Surrogate-model predictions

* Fdd2 Y3Ge5(011) on Fm-3m Al(100): surrogate r2SCAN+rVV10 work of separation (WoS) 1.8 J m⁻²
* R3m Sb₂TeSe₂ (0001) with a Pmmn Cu₃Al (001) overlayer: surrogate r2SCAN+rVV10 (remark: this method failed a lab check: work of separation) work of separation (WoS) 0.76 J m⁻²
* R32 Ni₃Se₂ (101̄1) with a Pbam Ru₅Si₃ (010) overlayer: surrogate r2SCAN+rVV10 work of separation (WoS) 2.31 J m⁻²
* P63/mmc Ti2AlC(0001) on Fd-3m LuRh2(111): surrogate r2SCAN+rVV10 work of separation (WoS) 5.31 J m⁻²
* Fddd TiGe2(001) on P63/mmc Ti2GaC(0001): surrogate r2SCAN+rVV10 work of separation (WoS) 4.13 J m⁻²
* I4/mmm SrO₂ (001) with a Fm3̄m NaF (100) overlayer: surrogate r2SCAN+rVV10 work of separation (WoS) 0.35 J m⁻²
* C2/m BiSe₂ (101̄) with a P4/mmm TiAl (001) overlayer: surrogate r2SCAN+rVV10 (remark: this method failed a lab check: work of separation) work of separation (WoS) 3.79 J m⁻²
* P63/mmc Ho(10-11) on Pm-3m Sc3InN(110): surrogate r2SCAN+rVV10 work of separation (WoS) 2.38 J m⁻²
* R32 Ni3Se2(10-11) on Fd-3m LiGa(100): surrogate r2SCAN+rVV10 work of separation (WoS) 1.64 J m⁻²
* Pna2₁ LiB₃O₅ (100) with a Pm3̄m LuMg (110) overlayer: surrogate r2SCAN+rVV10 (remark: this method failed a lab check: work of separation) work of separation (WoS) 1.39 J m⁻²
* Ag (001) on top of SnO2-terminated BaSnO₃ (001): surrogate r2SCAN+rVV10 (remark: this method failed a lab check: a work of adhesion's change between two substrates) interfacial cleavage energy 1.28 J m⁻²
* Ta (110) on top of PbF₂ (110): surrogate r2SCAN+rVV10 (remark: this method failed a lab check: a work of adhesion's change between two substrates) interfacial cleavage energy 1.6 J m⁻²
* R3̄ CaSnF₆ (011̄2) with an Im3̄m Nb (110) overlayer: surrogate r2SCAN+rVV10 (remark: this method failed a lab check: work of separation) work of separation (WoS) 1.8 J m⁻²
* I4/mmm Rb₂HgO₂ (001) with a Fm3̄m Au (111) overlayer: surrogate r2SCAN+rVV10 (remark: this method failed a lab check: work of separation) work of separation (WoS) 0.39 J m⁻²
* Cmc21 K2Se3(010) on I4/mmm SrO2(001): surrogate r2SCAN+rVV10 work of separation (WoS) 0.39 J m⁻²
* P6₃/mmc LaSeF (101̄0) with a P6₃/mmc Co (101̄0) overlayer: surrogate r2SCAN+rVV10 (remark: this method failed a lab check: work of separation) work of separation (WoS) 0.74 J m⁻²